The following values are all machine-learning estimates of the named functional's results, rather than calculations or measurements. Some random noise has been added.

Property: relaxed interfacial work of separation; system: LiNbO3(11-20) covered first with 1.2e15 atoms/cm² of carbon and then with Cd(0001) (remark: not checked against measurements); ML-estimated r2SCAN value: 0.6 J/m^2.
For a system consisting of a nearest-neighbor Br_N–Hf_B pair in BN (boron nitride) (F4̄3m), the ML-estimated HSE06 binding energy Eb (positive means attraction) for neutral pair from neutral constituents is -0.5 eV.
Q: What is the ML-estimated HSE06 binding energy Eb (neutral pair from neutral constituents, positive if bound) for a silicon–bromine defect pair (Si_{O}–Br_{O}) in anatase titanium dioxide? A: about 0.1 eV.
The entry for the Pb(001)/NiSi(011) stack with nitrogen at a dose of 8.1e14 cm^-2 between the layers (remark: this method has passed no lab check, and failed one on pairs that react) records the ML-estimated r²SCAN+rVV10 work of separation after relaxation as 1.3 J/m^2.
The ML-estimated HSE06 pairing energy (neutral defects, positive means attraction) for the vacancy–Ru complex (V<sub>As</sub>–Ru<sub>i</sub>) in B3 aluminum arsenide is 2.88 eV.
The ML-estimated HSE06 result for the association energy (neutral pair from neutral constituents, positive if bound) of Ba on Ge's site next to Cr on Ge's site in diamond-cubic Ge (Fd-3m) is about 1.6 eV.
What does ML-estimated HSE06 give for the binding energy (positive if they attract) (between neutral defects) of a defect pair of Fe incorporated on the Cu sublattice and the Zn interstitial (Fe_{Cu}–Zn_{i}) in Cu2O (Pn-3m)? 1.4 eV.
The ML-estimated r²SCAN+rVV10 functional places the work of separation after relaxation for TiC(110) covered first with 8.8 hydrogen atoms per square nanometre and then with NiAl(110) (remark: this method has passed no lab check, and failed one on pairs that react) at about 2.0 J/m^2.
For an overlayer of Al(111) on LaB6(111) with 0.69 ML of nitrogen at the buried interface (remark: not checked against measurements), the interfacial work of separation (both surfaces relaxed, impurity retained by the one that binds it more strongly) at the ML-estimated r2SCAN level of theory is about 1.2 J/m^2.
In the case of Hf5Ge3 on SiGe(110) with the Bi_Si substitutional defect at the interface (remark: an idealized interface), the interfacial segregation energy (energy at the preferred interface site, taking the semiconductor interior as zero) from ML-estimated r2SCAN is about -1.21 eV.
The table lists the ML-estimated r2SCAN best-site segregation energy (interface minus semiconductor interior) for an interface between TaRu (relaxed from COD 1523017) and Ge(001) containing one lithium atom in an interstitial position (remark: an idealized interface) as -0.5 eV.
If you need the impurity-modified work of separation for the Au(001)/NiSi(011) boundary decorated with fluorine at an areal density of 6.0 nm^-2 (remark: this method has passed no lab check, and failed one on pairs that react), ML-estimated r²SCAN+rVV10 gives 0.8 J/m^2.
When magnesium substituting for Si at the boundary between Si(110) and a film of TiAl (L10) (remark: an idealized interface) is treated with ML-estimated r2SCAN, the segregation energy per dopant atom is -3.25 eV.
Estimated binding energy E_b for neutral pair from neutral constituents (positive means attraction) for B on Cd's site next to S on Te's site in zinc-blende CdTe (F-43m) (ML-estimated HSE06): 0.51 eV.
ML-estimated HSE06 | one aluminum atom in an interstitial position added to the vacancy-centred S2V cluster in diamond-cubic Ge (No. 227) (remark: all defects neutral) | stepwise interstitial binding energy | 4.1 eV
The ML-estimated r²SCAN+rVV10 value of the work of separation for an interface holding 0.80 ML of titanium between Ru(0001) and PbO(001) (remark: this method failed a lab check: a work of adhesion's change between two substrates) is 0.6 J/m^2.
For a system consisting of one carbon atom in place of a host Ge atom where LaCu2 meets Ge(110) (remark: an idealized interface), the ML-estimated r2SCAN interfacial segregation energy is -1.0 eV.
Estimated Eb (neutral defects, positive means attraction) for Ag on Ce's site next to As on O's site in ceria (CeO2) (Fm-3m) (ML-estimated HSE06): 3.6 eV.
